Machine-learning estimates, not calculations

Q: What does estimated r2SCAN+rVV10 give for CsCl-type TiTc (110)/orthorhombic antiperovskite Ca3AsN (100) (remark: this method failed a lab check: work of separation)?
A: The interface separation energy is 1.1 J/m².

Task: estimate the estimated r2SCAN+rVV10 result for SnSe (100) [Pnma]/Nowotny–Juza LiZnP (110).
Answer: interface separation energy 0.5 J/m²

Task: estimate the estimated r2SCAN+rVV10 result for chalcopyrite MgGeP2 (100)/B1 KI (100).
Answer: interface separation energy 0.3 J/m²

Task: estimate the estimated r2SCAN+rVV10 result for cubic YP (100)/hexagonal CdS (10-10) (remark: this method failed a lab check: work of separation).
Answer: interface separation energy 0.8 J/m²

Task: estimate the estimated r2SCAN+rVV10 result for hexagonal WN (0001)/cubic Ge (100) (remark: this method failed a lab check: work of separation).
Answer: interface separation energy 3.4 J/m²

Q: What does estimated r2SCAN+rVV10 give for cubic LaPb3 (111)/trigonal Pd3P2S8 (0001) (remark: this method failed a lab check: work of separation)?
A: The interface separation energy is 0.4 J/m².

Q: What does estimated r2SCAN+rVV10 give for cubic YIr2 (111)/bct In (001)?
A: The interface separation energy is 2.9 J/m².

Task: estimate the estimated r2SCAN+rVV10 result for hexagonal TaB2 (0001)/monoclinic NbTe2 (20-1).
Answer: interface separation energy 2 J/m²

Task: estimate the estimated r2SCAN+rVV10 result for cubic antiperovskite Sr3BiN (110)/cubic LiBr (100).
Answer: interface separation energy 0.4 J/m²

Task: estimate the estimated r2SCAN+rVV10 result for tetragonal NiF2 (100)/rhombohedral NaRhO2 (10-14).
Answer: interface separation energy 1 J/m²

Task: estimate the estimated r2SCAN+rVV10 result for hexagonal LaCu2 (10-11)/cubic SrTl (110).
Answer: interface separation energy 1.5 J/m²

Task: estimate the estimated r2SCAN+rVV10 result for I4/mmm Hf3Te2(001) on Pm-3m TiIr3(110).
Answer: interface separation energy 2.2 J/m²

Task: estimate the estimated r2SCAN+rVV10 result for P4/mmm TiAl(110) on P6/mmm YCo5(11-21).
Answer: interface separation energy 4 J/m²

Task: estimate the estimated r2SCAN+rVV10 result for Fm-3m LaH2(111) on Pm-3m CoGa(110).
Answer: interface separation energy 2.1 J/m²

Q: What does estimated r2SCAN+rVV10 give for rhombohedral LaCuO2 (01-12)/tetragonal Ba2CaWO6 (110)?
A: The interface separation energy is 0.9 J/m².

Task: estimate the estimated r2SCAN+rVV10 result for K (110) on a Ti-terminated Ti3AlC2 (0001) substrate (remark: this method has passed no lab check, and failed one on pairs that react).
Answer: work of interfacial separation per unit area 0.9 J/m²